Neural-network predictions for known or invented materials (not simulated directly)

1. AlAu2La (#194): ML-r²SCAN bare plasma frequency ω_pl 4.55 eV